crystal	functional	remark	separation energy per unit area [J/m2]
BL AcLiAs2Se6	ML-r2SCAN+rVV10	this method failed a lab check	0.274
bilayer TaTe2	ML-r2SCAN+rVV10	this method failed a lab check	0.413
BL (IO)2SO4	ML-r2SCAN+rVV10	this method failed a lab check	0.266
bilayer TaIrSe4	ML-r2SCAN+rVV10	this method failed a lab check	0.340
BL NiCdAsBr	ML-r2SCAN+rVV10	this method failed a lab check	0.329
bilayer Li2WS4	ML-r2SCAN+rVV10	this method failed a lab check	0.179
bilayer La2AsBr2	ML-r2SCAN+rVV10	this method failed a lab check	0.203
BL VOIr2	ML-r2SCAN+rVV10	this method failed a lab check	0.465
bilayer TiSiTe	ML-r2SCAN+rVV10	this method failed a lab check	0.459
bilayer CuCl2	ML-r2SCAN+rVV10	this method failed a lab check	0.211
bilayer MgCl2 (group 164)	ML-r2SCAN+rVV10	this method failed a lab check	0.168
BL TaNiTe2	ML-r2SCAN+rVV10	this method failed a lab check	0.372
BL Nb2SiS4	ML-r2SCAN+rVV10	this method failed a lab check	0.334
BL TaSe4Br	ML-r2SCAN+rVV10	this method failed a lab check	0.275
bilayer LiCN2H3	ML-r2SCAN+rVV10	this method failed a lab check	0.283
bilayer CaBr2	ML-r2SCAN+rVV10	this method failed a lab check	0.173
BL NbOBr2	ML-r2SCAN+rVV10	this method failed a lab check	0.226
BL V3TeCl7	ML-r2SCAN+rVV10	this method failed a lab check	0.216
BL AgTe	ML-r2SCAN+rVV10	this method failed a lab check	0.366
BL ZrTe5	ML-r2SCAN+rVV10	this method failed a lab check	0.270
BL AlSiTe3	ML-r2SCAN+rVV10	this method failed a lab check	0.246
BL RhSe	ML-r2SCAN+rVV10	this method failed a lab check	0.541
bilayer NiSSe	ML-r2SCAN+rVV10	this method failed a lab check	0.467
bilayer TaSe3	ML-r2SCAN+rVV10	this method failed a lab check	0.381